Predictions of a model fitted to DFT for possibly hypothetical materials (not calculations).

Task: estimate the ML-PBEsol result for a neutral Au vacancy in Au6Ga2Sn [C2/m] (Au-rich).
Answer: formation enthalpy 0.33 eV

Task: estimate the ML-r²SCAN result for a neutral vacancy on the Al sublattice (V_{Al}) in trigonal Al2BeC2 [P3m1] (Al-rich).
Answer: formation enthalpy 4.22 eV

Q: What does ML-r²SCAN give for a neutral O vacancy in K2GdIrO6 [Fm-3m] (O-rich)?
A: The formation enthalpy is 0.96 eV.

Q: What does ML-r²SCAN give for a neutral vacancy on the Zr sublattice (V_{Zr}) in tetragonal SbSiZr [P4/nmm] (Zr-rich)?
A: The formation enthalpy is 4.62 eV.

Task: estimate the ML-r²SCAN result for a neutral vacancy on the S sublattice (V_{S}) in orthorhombic CuHg2S4Y [Pmn2_1] (S-rich).
Answer: formation enthalpy 1.55 eV

Q: What does ML-r²SCAN give for a neutral vacancy on the O sublattice (V_{O}) in orthorhombic O4PbSc2 [Pnma] (O-rich)?
A: The formation enthalpy is 5.36 eV.

Task: estimate the ML-r2SCAN+rVV10 result for a neutral vacancy on the Ba sublattice (V_{Ba}) in monoclinic Ba6S5 [C2/m] (Ba-rich).
Answer: formation enthalpy 1.81 eV

Task: estimate the ML-r²SCAN result for a neutral vacancy on the O sublattice (V_{O}) in orthorhombic HfMn2O4 [Pbcn] (O-rich).
Answer: formation enthalpy 5.66 eV

Q: What does ML-r²SCAN give for a neutral vacancy on the O sublattice (V_{O}) in tetragonal BMn3O13Pd6Sc2 [I4_1/a] (O-rich)?
A: The formation enthalpy is 3.19 eV.

Task: estimate the ML-r²SCAN result for a neutral vacancy on the N sublattice (V_{N}) in tetragonal N9Nb2Y [P4/mmm] (N-rich).
Answer: formation enthalpy -0.30 eV

Q: What does ML-r²SCAN give for a neutral vacancy on the Te sublattice (V_{Te}) in cubic MgTe [F-43m] (Te-rich)?
A: The formation enthalpy is 4.01 eV.

Task: estimate the ML-r²SCAN result for a neutral vacancy on the C sublattice (V_{C}) in triclinic H16C14SeSN2 [P-1] (C-rich).
Answer: formation enthalpy 0.16 eV

Task: estimate the ML-r²SCAN result for a neutral vacancy on the O sublattice (V_{O}) in orthorhombic Ge2O2Sc7 [Imm2] (O-rich).
Answer: formation enthalpy 6.48 eV

Q: What does ML-r²SCAN give for a neutral vacancy on the Ni sublattice (V_{Ni}) in tetragonal Ni4Rh8Sr [I4/mmm] (Ni-rich)?
A: The formation enthalpy is 1.35 eV.

Q: What does ML-r²SCAN give for a neutral vacancy on the Tc sublattice (V_{Tc}) in cubic AlPtTcTi [F-43m] (Tc-rich)?
A: The formation enthalpy is 1.79 eV.

Task: estimate the ML-PBEsol result for a neutral Ag vacancy in Ag7Au2In2 [C2/m] (Ag-rich).
Answer: formation enthalpy 0.43 eV

Q: What does ML-r²SCAN give for a neutral vacancy on the Y sublattice (V_{Y}) in monoclinic O7Si2Y2 [C2/m] (Y-rich)?
A: The formation enthalpy is 15.69 eV.

Task: estimate the ML-r²SCAN result for a neutral vacancy on the As sublattice (V_{As}) in hexagonal AsMo [P6_3/mmc] (As-rich).
Answer: formation enthalpy 3.24 eV

Q: What does ML-r2SCAN+rVV10 give for a neutral vacancy on the Hf sublattice (V_{Hf}) in monoclinic Hf2Nb3P2 [C2/m] (Hf-rich)?
A: The formation enthalpy is 3.43 eV.

Task: estimate the ML-r²SCAN result for a neutral vacancy on the Ge sublattice (V_{Ge}) in triclinic Cr9Ge2N6O3Ti4 [P1] (Ge-rich).
Answer: formation enthalpy 0.86 eV

Q: What does ML-r2SCAN+rVV10 give for a neutral vacancy on the O sublattice (V_{O}) in rhombohedral K4O3 [R-3m] (O-rich)?
A: The formation enthalpy is 1.29 eV.

Task: estimate the ML-r²SCAN result for a neutral vacancy on the Pt sublattice (V_{Pt}) in hexagonal Co12Pt2Si7 [P-6] (Pt-rich).
Answer: formation enthalpy 0.99 eV

Q: What does ML-r²SCAN give for a neutral vacancy on the As sublattice (V_{As}) in tetragonal As2FeSi [I-42d] (As-rich)?
A: The formation enthalpy is 2.34 eV.

Task: estimate the ML-r²SCAN result for a neutral vacancy on the Cd sublattice (V_{Cd}) in orthorhombic CdDyInS4 [Imma] (Cd-rich).
Answer: formation enthalpy 4.17 eV